{"formula": "a-(ZnO)0.745(GeO2)0.191(Bi2O3)0.064", "xc": "ML-r2SCAN+rVV10", "remark": "a learned potential made the glass", "Young's modulus [GPa]": 76}
{"formula": "a-Ge25Sb28Se47 (at.%)", "xc": "ML-r2SCAN with HSE06's shift", "remark": "a learned potential made the glass; this method failed a lab check", "estimated Tauc gap [eV]": 0.78}